Task: estimate the ML-DFT-PBEsol result for AlCa2Si2 (Immm, orthorhombic).
Answer: bulk resistivity at room temperature 27.6 μΩ-cm

Q: What does ML-PBEsol + spin-orbit coupling give for Pt8Sc (I4/mmm, tetragonal)?
A: The bulk resistivity at room temperature is 14.6 μΩ-cm.

Q: What does ML-DFT-r2SCAN give for Y3PdSe2 (Immm)?
A: The bulk resistivity at room temperature is 59 μΩ-cm.

Q: What does ML-DFT-r2SCAN give for GaYSc (Pnma, orthorhombic)?
A: The bulk resistivity at room temperature is 109 μΩ-cm.

Q: What does ML-DFT-r2SCAN give for Zn3SrBa (Cmcm, orthorhombic)?
A: The bulk resistivity at room temperature is 59 μΩ-cm.

Q: What does ML-DFT-PBEsol give for Mo18Sn3Al11Mn5 (Pm-3m, cubic)?
A: The bulk resistivity at room temperature is 81 μΩ-cm.

Task: estimate the ML-DFT-r2SCAN result for Dy5Te2Sn9 (Immm).
Answer: bulk resistivity at room temperature 36.3 μΩ-cm

Q: What does ML-DFT-PBEsol give for Pt4Pd4V (I4/mmm, tetragonal)?
A: The bulk resistivity at room temperature is 15.6 μΩ-cm.

Q: What does ML-DFT-r2SCAN give for Bi2AlNd (P-1, triclinic)?
A: The bulk resistivity at room temperature is 55 μΩ-cm.

Q: What does ML-DFT-r2SCAN give for TaTe3 (Cmcm, orthorhombic)?
A: The bulk resistivity at room temperature is 61 μΩ-cm.

Task: estimate the ML-DFT-r2SCAN result for Sn2Au3Ag4 (C2/m, monoclinic).
Answer: bulk resistivity at room temperature 13.7 μΩ-cm

Q: What does ML-DFT-r2SCAN give for Au2CoZr6 (P-62m, hexagonal)?
A: The bulk resistivity at room temperature is 106 μΩ-cm.

Q: What does ML-DFT-r2SCAN give for Y3CuZn (Cmcm)?
A: The bulk resistivity at room temperature is 78 μΩ-cm.

Task: estimate the ML-DFT-PBEsol result for Bi2IrY5 (Pnma, orthorhombic).
Answer: bulk resistivity at room temperature 164 μΩ-cm

Q: What does ML-DFT-r2SCAN give for Ti9BaC6O6 (C2/m, monoclinic)?
A: The bulk resistivity at room temperature is 62 μΩ-cm.

Task: estimate the ML-DFT-r2SCAN result for Au2Ni (P-1, triclinic).
Answer: bulk resistivity at room temperature 8.1 μΩ-cm

Task: estimate the ML-DFT-r2SCAN result for C15 Mn2U.
Answer: bulk resistivity at room temperature 47 μΩ-cm

Task: estimate the ML-DFT-r2SCAN result for Zn4Cu5Au4Ba (I4/mcm, tetragonal).
Answer: bulk resistivity at room temperature 17.1 μΩ-cm

Task: estimate the ML-DFT-r2SCAN result for Cu3RhAl4 (P4/mmm).
Answer: bulk resistivity at room temperature 9.6 μΩ-cm

Q: What does ML-DFT-r2SCAN give for Ga8Pd3Co (P4/nmm, tetragonal)?
A: The bulk resistivity at room temperature is 14.4 μΩ-cm.

Q: What does ML-DFT-r2SCAN give for Ru2LaSi2 (I4/mmm, tetragonal)?
A: The bulk resistivity at room temperature is 16.5 μΩ-cm.

Task: estimate the ML-DFT-r2SCAN result for Pt20Ni10Hf3Y2Ca (P2_1/m, monoclinic).
Answer: bulk resistivity at room temperature 32.8 μΩ-cm

Q: What does ML-DFT-r2SCAN give for GaZnSrBa (F-43m, cubic)?
A: The bulk resistivity at room temperature is 52 μΩ-cm.

Task: estimate the ML-DFT-r2SCAN result for MgCr10Ge2B2Rh3 (P-3m1, trigonal).
Answer: bulk resistivity at room temperature 86 μΩ-cm